Machine-learning estimates, not calculations

{"compound": "hexagonal lanthana", "system": "pair made of the Be interstitial and a substitutional Sn impurity at the La site", "method": "ML-predicted DFT-HSE06", "binding energy ((Sn_La–Be_i)^3- formed from Sn_La^3- + Be_i^0, positive = bound) [eV]": 0.97}
{"compound": "m-hafnia", "system": "pair made of the vanadium interstitial and antisite Hf on the O sublattice", "method": "ML-estimated DFT-HSE06", "binding energy ((Hf_O–vanadium_i)^3+ formed from Hf_O^2+ + vanadium_i^+, positive = bound) [eV]": 1.15}
{"compound": "C-type yttria", "system": "pair made of the Be interstitial and antisite Y on the O sublattice", "method": "surrogate DFT-HSE06", "binding energy ((Y_O–Be_i)^5+ formed from Y_O^3+ + Be_i^2+, positive = bound) [eV]": -1.06}
{"compound": "silicon", "system": "pair made of a substitutional Be atom and a substitutional B atom", "method": "ML-estimated DFT-HSE06", "binding energy ((B_Si–Be_Si)^- formed from B_Si^- + Be_Si^2- + 2 h⁺, positive = bound) [eV]": -0.11}
{"compound": "CaF2", "space_group": "Fm-3m", "system": "Cl on F's site next to Ta on Ca's site", "method": "ML-DFT-HSE06", "binding energy (Fermi energy at mid-gap, positive = bound) [eV]": 0.71}
{"compound": "HfSiO4", "space_group": "I41/amd", "system": "interstitial Co next to interstitial F", "method": "surrogate DFT-HSE06", "binding energy (neutral pair from neutral constituents, positive = bound) [eV]": 4.85}
{"compound": "4H-silicon carbide", "system": "pair made of a substitutional Sc impurity at the Si site and a substitutional Pd impurity at the C site", "method": "estimated DFT-HSE06", "binding energy ((Pd_C–Sc_Si)^0 formed from Pd_C^+ + Sc_Si^-, positive = bound) [eV]": 1.21}
{"compound": "germanium", "system": "pair made of the vanadium interstitial and a substitutional In atom", "method": "estimated DFT-HSE06", "binding energy (Fermi energy at mid-gap, positive = bound) [eV]": 0.71}
{"compound": "zinc-blende GaAs", "space_group": "F-43m", "system": "C on As's site next to F on As's site", "method": "surrogate DFT-HSE06", "binding energy ((C_As–F_As)^- formed from C_As^- + F_As^0, positive = bound) [eV]": 0.22}
{"compound": "bixbyite indium(III) oxide", "space_group": "Ia-3", "system": "pair made of the In self-interstitial and a substitutional Ca impurity at the In site", "method": "ML-predicted DFT-HSE06", "binding energy ((Ca_In–In_i)^2+ formed from Ca_In^- + In_i^3+, positive = bound) [eV]": 2.25}
{"compound": "β-gallium(III) oxide", "system": "pair made of a substitutional S impurity at the O site and a substitutional As impurity at the O site", "method": "ML-DFT-HSE06", "binding energy ((As_O–S_O)^3+ formed from As_O^3+ + S_O^0, positive = bound) [eV]": 0.71}
{"compound": "2H-WSe2", "space_group": "P63/mmc", "system": "Ge on W's site next to interstitial Li", "method": "ML-DFT-HSE06", "binding energy (neutral pair from neutral constituents, positive = bound) [eV]": 1.52}
{"compound": "zinc selenide", "system": "pair made of a substitutional P impurity at the Se site and a substitutional Ge impurity at the Zn site", "method": "estimated DFT-HSE06", "binding energy ((Ge_Zn–P_Se)^- formed from Ge_Zn^0 + P_Se^-, positive = bound) [eV]": 0.48}
{"compound": "gallium phosphide", "system": "pair made of the Li interstitial and a substitutional Ca impurity at the Ga site", "method": "ML-estimated DFT-HSE06", "binding energy ((Ca_Ga–Li_i)^0 formed from Ca_Ga^- + Li_i^+, positive = bound) [eV]": 0.53}
{"compound": "indium phosphide", "system": "pair made of the F interstitial and a substitutional Ti impurity at the In site", "method": "ML-predicted DFT-HSE06", "binding energy ((Ti_In–F_i)^0 formed from Ti_In^+ + F_i^-, positive = bound) [eV]": 0.6}
{"compound": "wurtzite GaN", "space_group": "P63mc", "system": "As on N's site next to Y on Ga's site", "method": "estimated DFT-HSE06", "binding energy ((As_N–Y_Ga)^0 formed from As_N^0 + Y_Ga^0, positive = bound) [eV]": -0.37}
{"compound": "wurtzite AlN", "space_group": "P63mc", "system": "In on Al's site next to S on N's site", "method": "ML-DFT-HSE06", "binding energy (Fermi energy at the conduction band edge, positive = bound) [eV]": 0.3}
{"compound": "C", "space_group": "Fd-3m", "system": "B on C's site next to interstitial H", "method": "surrogate DFT-HSE06", "binding energy (Fermi energy at the conduction band edge, positive = bound) [eV]": -1.33}
{"compound": "β-silicon nitride", "space_group": "P6_3/m", "system": "pair made of a substitutional Li impurity at the Si site and a substitutional B impurity at the Si site", "method": "surrogate DFT-HSE06", "binding energy (Fermi energy at the conduction band edge, positive = bound) [eV]": -1.6}
{"compound": "α-aluminum oxide", "space_group": "R-3c", "system": "pair made of a vacancy on the O sublattice and a substitutional Cu impurity at the Al site", "method": "ML-predicted DFT-HSE06", "binding energy ((Cu_Al–V_O)^- formed from Cu_Al^2- + V_O^+, positive = bound) [eV]": 2.24}
{"compound": "alpha-quartz silica", "space_group": "P3_221", "system": "pair made of a substitutional S impurity at the O site and a substitutional Re impurity at the Si site", "method": "ML-DFT-HSE06", "binding energy ((Re_Si–S_O)^- formed from Re_Si^- + S_O^0, positive = bound) [eV]": 1.14}
{"compound": "tetragonal STO", "system": "pair made of the Co interstitial and a substitutional Be impurity at the Ti site", "method": "surrogate DFT-HSE06", "binding energy ((Be_Ti–Co_i)^2- formed from Be_Ti^2- + Co_i^0, positive = bound) [eV]": 0.63}
{"compound": "α-SnO", "space_group": "P4/nmm", "system": "C on Sn's site next to Y on Sn's site", "method": "estimated DFT-HSE06", "binding energy (neutral pair from neutral constituents, positive = bound) [eV]": 0.55}
{"compound": "h-boron nitride", "system": "pair made of the F interstitial and the F interstitial", "method": "estimated DFT-HSE06", "binding energy (neutral pair from neutral constituents, positive = bound) [eV]": 3.96}
{"compound": "2H-MoS2", "space_group": "P63/mmc", "system": "Li on Mo's site next to Zn on Mo's site", "method": "ML-estimated DFT-HSE06", "binding energy (Fermi energy at the valence band edge, positive = bound) [eV]": 1.33}
{"compound": "rutile TiO2", "space_group": "P42/mnm", "system": "Si on O's site next to a vacancy of Ti", "method": "estimated DFT-HSE06", "binding energy ((Si_O–V_Ti)^2+ formed from Si_O^6+ + V_Ti^4-, positive = bound) [eV]": 3.79}
{"compound": "magnesium oxide", "system": "pair made of a substitutional Nb impurity at the Mg site and a substitutional F impurity at the O site", "method": "ML-estimated DFT-HSE06", "binding energy (Fermi energy at mid-gap, positive = bound) [eV]": -0.81}
{"compound": "monoclinic zirconium dioxide", "system": "pair made of a substitutional Sn impurity at the Zr site and a substitutional In impurity at the Zr site", "method": "ML-predicted DFT-HSE06", "binding energy ((In_Zr–Sn_Zr)^- formed from In_Zr^- + Sn_Zr^0, positive = bound) [eV]": 0.09}
{"compound": "zinc oxide", "system": "pair made of a substitutional Ti impurity at the Zn site and a substitutional In impurity at the Zn site", "method": "surrogate DFT-HSE06", "binding energy ((In_Zn–Ti_Zn)^+ formed from In_Zn^+ + Ti_Zn^+ + e⁻, positive = bound) [eV]": -0.26}
{"compound": "zircon (ZrSiO4)", "system": "pair made of antisite O on the Si sublattice and a substitutional Ag impurity at the Si site", "method": "ML-estimated DFT-HSE06", "binding energy ((Ag_Si–O_Si)^0 formed from Ag_Si^- + O_Si^+, positive = bound) [eV]": 1.27}
{"compound": "aluminum arsenide", "system": "pair made of a substitutional Si impurity at the Al site and a substitutional Re impurity at the Al site", "method": "ML-predicted DFT-HSE06", "binding energy (Fermi energy at the conduction band edge, positive = bound) [eV]": 0.41}
{"compound": "gallium antimonide", "system": "pair made of the K interstitial and a substitutional Ge impurity at the Ga site", "method": "ML-estimated DFT-HSE06", "binding energy ((Ge_Ga–K_i)^2+ formed from Ge_Ga^+ + K_i^+, positive = bound) [eV]": -0.22}